Machine-learning estimates for known or invented materials (not simulated directly):

crystal	method	remark	work of separation per unit area [J m⁻²]
ThP (100)/Ta₂Si (112) interface	ML-r2SCAN+rVV10	this method failed a lab check	2.55
KMgF₃ (100)/HfH₂ (101) interface	ML-r2SCAN+rVV10	this method failed a lab check	0.84